Estimates, from a fitted model

For each compound: ML-estimated energy of formation [eV/atom]; ML-estimated highest optical phonon frequency [cm⁻¹]; ML-estimated volume per atom [Å³]
Bi5WBr9O33: -0.40, 870, 15.3
Sr₂Ge₃O₈: -2.48, 790, 12.6
I4₁/amd BaPO₄: -3.09, 1100, 15.0
RbRhBr₄: -1.06, 260, 31
Cd₂O₆: -0.53, 1000, 12.8
LaGa: -0.66, 170, 28
Sc₄SnO₄: -3.03, 580, 14.8
Mg₂.₅₅Mn₀.₄₅O₄: -2.67, 720, 10.1
PbBr₄: -0.56, 230, 36
Na₆Ga₄Hg₁₃Se₂₂: -0.56, 280, 27
TlAg₂S₂: -0.19, 280, 22
BaSmTl: -0.43, 110, 36
CoAl₂S₄: -1.15, 470, 18.2
AgCO: -0.33, 1800, 13.6
Cs₂LiDyBr₆: -2.16, 210, 34
Gd₂SeS₂: -2.35, 280, 25
SiTi₃: -0.52, 360, 15.9
Rb2AgCrCl6: -1.65, 340, 27
BaCu₆S₈: -0.55, 370, 18.5
GaTe₃As₃: -0.18, 240, 28
Gd₂Rh₇: -0.48, 240, 16.8
Rb₅PdBr₇: -1.63, 190, 37
Co₂Te₃S₈: -0.22, 410, 22
Pr₃Lu₂Fe₃Se₉S₃: -1.53, 320, 23
BaIr₂O₄: -1.49, 640, 13.9
GdH: -0.61, 720, 17.2
In₂O: -0.89, 360, 19.7
TlCl₃: -0.82, 330, 29
Co₂AlPt: -0.47, 300, 12.6
Yb₂Ni₇: -0.31, 280, 13.6
Dy₂Mg₃Ni₂: -0.26, 270, 22
Sc6AlPd12: -0.90, 280, 16.2